Machine-learning estimates, not calculations

alpha-Al2O3 (R-3c), Mo on Al's site next to interstitial F | surrogate hybrid DFT (HSE06) (remark: shallow levels aren't counted) | transition level above valence band (+1/0): 3.13 eV
GaP, I interstitial migration, singly positive | ML-predicted DFT (r2SCAN) | migration barrier: 1.28 eV
GaAs, Sr replacing Ga neighboring Ge replacing Ga | ML-estimated hybrid DFT (HSE06) | binding energy (positive if they attract) (between neutral defects): 1.62 eV
β-Si₃N₄, interstitial Be neighboring Fe replacing Si | ML-predicted hybrid DFT (HSE06) | binding energy (positive if they attract) (Fe_Si(-1) + Be_i(+2) → Fe_Si–Be_i(+1)): 1.91 eV
YF3 (Pnma), Se migration by the interstitial mechanism, orthorhombic, charge +6 | surrogate hybrid DFT (HSE06) | migration barrier: 2.7 eV
BAs (F-43m), Y migration by the interstitial mechanism, zinc-blende, charge +3 | ML-predicted DFT (r2SCAN) | migration barrier: 2.54 eV
zinc-blende InP (F-43m), As on In's site next to As on In's site | ML-estimated hybrid DFT (HSE06) (remark: shallow levels aren't counted) | transition level above valence band (+2/+1): 0.89 eV
fluorite-type CaF₂, Ge interstitial migration, net charge 0 | ML-estimated DFT (r2SCAN) | migration barrier: 0.85 eV
bixbyite Sc₂O₃, B interstitial migration, singly negative | ML-predicted DFT (r2SCAN) | migration barrier: 1.96 eV
4H-SiC, Sr replacing C neighboring Ca replacing C | ML-predicted hybrid DFT (HSE06) | binding energy (positive if they attract) (Ca_C(0) + Sr_C(0) → Ca_C–Sr_C(0)): 2.5 eV
wurtzite BeO, Au interstitial migration, net charge 0 | ML-predicted DFT (r2SCAN) | migration barrier: 0.85 eV
HfO2 (Pca21), Ti on Hf's site next to W on Hf's site | surrogate hybrid DFT (HSE06) | binding energy (positive if they attract) (Ti_Hf(+1) + W_Hf(+2) → Ti_Hf–W_Hf(+3)): 0.04 eV
cubic Y₂O₃, Zr replacing Y neighboring La replacing Y | ML-hybrid DFT (HSE06) | binding energy (positive if they attract) (La_Y(0) + Zr_Y(0) → La_Y–Zr_Y(0)): 0.16 eV
ordered zinc-blende InGaAs₂, Sr interstitial migration, doubly positive | ML-estimated DFT (r2SCAN) | migration barrier: 1.24 eV
rutile SnO2 (P42/mnm), C on O's site next to P on Sn's site | surrogate hybrid DFT (HSE06) (remark: shallow levels aren't counted) | transition level below conduction band (+5/+3): 1.57 eV
Si, interstitial F neighboring a substitutional S atom | surrogate hybrid DFT (HSE06) | binding energy (positive if they attract) (between neutral defects): 1.86 eV
α-quartz SiO2 (P3221), P on O's site next to interstitial vanadium (V, which isn't a vacancy) | ML-predicted hybrid DFT (HSE06) (remark: shallow levels aren't counted) | transition level above valence band (+1/0): 4.59 eV
baddeleyite (ZrO₂), vacancy on the Zr sublattice neighboring La replacing Zr | ML-hybrid DFT (HSE06) (remark: shallow levels aren't counted) | transition level above valence band (0/-1): 1.17 eV
ZnSe, Sb interstitial migration, singly negative | ML-DFT (r2SCAN) | migration barrier: 0.71 eV
AlN, Y replacing Al neighboring As replacing N | surrogate hybrid DFT (HSE06) | binding energy (positive if they attract) (As_N(0) + Y_Al(0) → As_N–Y_Al(0)): -0.19 eV
Ge, Sn interstitial migration, singly positive | ML-estimated DFT (r2SCAN) | migration barrier: 1.01 eV
HfSiO₄ (No. 141), Y replacing Hf neighboring C replacing Hf | ML-predicted hybrid DFT (HSE06) | binding energy (positive if they attract) (C_Hf(-2) + Y_Hf(-1) → C_Hf–Y_Hf(-3)): -0.22 eV
rock-salt ZrN, N-vacancy-assisted migration of N-site As | ML-DFT (r2SCAN) | migration barrier: 3.82 eV
alpha-quartz GeO2 (P3121), S on O's site next to Zn on Ge's site | ML-estimated hybrid DFT (HSE06) | binding energy (positive if they attract) (S_O(0) + Zn_Ge(0) → S_O–Zn_Ge(0)): 3.06 eV
Ni (Fm-3m), Te migration by the vacancy mechanism, fcc, on Ni's site, paired with a vacancy of Ni | ML-estimated DFT (r2SCAN) | migration barrier: 1.34 eV
TiSi2 (Fddd), S migration by the vacancy mechanism, C54, on Ti's site, paired with a vacancy of Ti | ML-predicted DFT (r2SCAN) | migration barrier: 3.82 eV
HfZrO₄ (No. 7), vacancy on the Zr sublattice neighboring Mg replacing Zr, an ordered alloy | ML-estimated hybrid DFT (HSE06) (remark: shallow levels aren't counted) | transition level above valence band (0/-1): 1.41 eV
tetragonal SrTiO₃, W replacing Sr neighboring Si replacing O | ML-estimated hybrid DFT (HSE06) | binding energy (positive if they attract) (Si_O(-2) + W_Sr(+2) → Si_O–W_Sr(0)): 1.37 eV
cubic diamond (C), substitutional Ti atom neighboring a substitutional P atom | ML-estimated hybrid DFT (HSE06) (remark: shallow levels aren't counted) | transition level above valence band (+2/+1): 0.14 eV
bixbyite In2O3 (Ia-3), Ge on In's site next to Re on In's site | surrogate hybrid DFT (HSE06) (remark: shallow levels aren't counted) | transition level above valence band (+4/+3): 1.69 eV
tetragonal SnO, W interstitial migration, net charge +4 | surrogate DFT (r2SCAN) | migration barrier: 1.37 eV
MgO, Mg self-interstitial neighboring interstitial Be | estimated hybrid DFT (HSE06) | binding energy (positive if they attract) (Fermi level at the valence band's top): -1.47 eV